Neural-network predictions for possibly hypothetical materials (not first-principles results).

formula, symmetry, method, result
NaB(OH)4, P21/c, ML-hybrid DFT (HSE06), electronic part of the relative permittivity (ε_el) 2.22
PbSnO4, I-4, ML-DFT (r2SCAN), electronic part of the relative permittivity (ε_el) 3.47
LiCdAsO4, P21/m, ML-hybrid DFT (HSE06), electronic part of the relative permittivity (ε_el) 3.04
Cs2PdSn2, Cmcm, ML-r2SCAN and r2SCAN+rVV10, electronic part of the relative permittivity (ε_el) 10.0
Na2Mo2S3, P-1, ML-DFT (r2SCAN), electronic part of the relative permittivity (ε_el) 8.2
H18C16S2NClO2, R3m, ML-DFT (r2SCAN), r2SCAN high-frequency relative permittivity 2.80
Zr7TiNb8O24P8, P1, ML-hybrid DFT (HSE06), electronic part of the relative permittivity (ε_el) 8.4
GaNb3O6, P6322, ML-DFT (r2SCAN), r2SCAN high-frequency relative permittivity 9.7
K3Sr3GaP4, R-3, ML-r2SCAN and r2SCAN+rVV10, electronic part of the relative permittivity (ε_el) 5.72
Mg4Zn3O11, P21, ML-HSEsol, electronic part of the relative permittivity (ε_el) 3.14
Sr6Fe2AsPO14, Pm, ML-hybrid DFT (HSE06), electronic part of the relative permittivity (ε_el) 3.47
CuMg2GaSe4, I-42m, ML-hybrid DFT (HSE06), electronic part of the relative permittivity (ε_el) 5.57
Cs2RhF6, P-3m1, ML-r2SCAN and HSE06, electronic part of the relative permittivity (ε_el) 2.37
NaNdGa4S8, Fddd, ML-hybrid DFT (HSE06), electronic part of the relative permittivity (ε_el) 5.17
TbSH, P4/nmm, ML-DFT (r2SCAN), electronic part of the relative permittivity (ε_el) 7.19
Rb2Pt3SnS6, P-3m1, ML-DFT (r2SCAN), electronic part of the relative permittivity (ε_el) 6.08